Output of a DFT surrogate for possibly hypothetical materials:

[ML-r2SCAN with hybrid band edges] a-Si0.6Al0.4N1.2/1L MoS2 gate stack (remark: a learned potential made the glass; this method failed a lab check): electron barrier = 1.64 eV
[ML-r2SCAN with hybrid band edges] amorphous Ga0.7La0.3O1.5 on GaN (remark: a learned potential made the glass; this method failed a lab check): electron barrier = 0.96 eV
[ML-r2SCAN with hybrid band edges] a-Si0.6Lu0.4O1.8/SiGe3 gate stack (remark: a learned potential made the glass; this method failed a lab check): electron barrier = 3.19 eV
[ML-r2SCAN with hybrid band edges] a-Dy0.7Si0.3O1.65/4H-SiC gate stack (remark: a learned potential made the glass; this method failed a lab check; 4f levels left out): electron barrier = 1.00 eV
[ML-r2SCAN with hybrid band edges] a-Nb0.7Ga0.3O2.2/GaN gate stack (remark: a learned potential made the glass; this method failed a lab check): electron barrier = 1.03 eV
[ML-r2SCAN with hybrid band edges] amorphous AlNO3 on SiGe (remark: a learned potential made the glass; this method failed a lab check): electron barrier = 1.90 eV
[ML-r2SCAN with hybrid band edges] a-La0.9Y0.1O1.09N0.27/InAs gate stack (remark: a learned potential made the glass; this method failed a lab check): electron barrier = 2.40 eV
[ML-r2SCAN with hybrid band edges] a-ZrO1.45N0.36/SiGe gate stack (remark: a learned potential made the glass; this method failed a lab check): electron barrier = 1.09 eV
[ML-r2SCAN with hybrid band edges] a-Ti0.6Al0.4O1.8/1L WSe2 gate stack (remark: a learned potential made the glass; this method failed a lab check): electron barrier = 0.05 eV
[ML-r2SCAN with hybrid band edges] a-Sc0.8Al0.2O1.29N0.14/GaN gate stack (remark: a learned potential made the glass; this method failed a lab check): electron barrier = 1.70 eV
[ML-r2SCAN with hybrid band edges] a-Sn0.7Ti0.3O2/GaN gate stack (remark: a learned potential made the glass; this method failed a lab check): electron barrier = -0.33 eV
[ML-r2SCAN with hybrid band edges] amorphous Si0.9Ni0.1O1.9 on Ga2AsP (remark: a learned potential made the glass; this method failed a lab check): electron barrier = 3.16 eV
[ML-r2SCAN with hybrid band edges] amorphous N0.6Ga0.4O2.1 on GaN (remark: a learned potential made the glass; this method failed a lab check): electron barrier = 2.32 eV
[ML-r2SCAN with hybrid band edges] a-Y0.6Ca0.4O1.3/4H-SiC gate stack (remark: a learned potential made the glass; this method failed a lab check): electron barrier = -0.31 eV
[ML-r2SCAN with hybrid band edges] a-Hf2Ta2O9/GaP gate stack (remark: a learned potential made the glass; this method failed a lab check): electron barrier = 1.03 eV
[ML-r2SCAN with hybrid band edges] amorphous Lu0.7Si0.3O1.65 on InP (remark: a learned potential made the glass; this method failed a lab check): electron barrier = 2.92 eV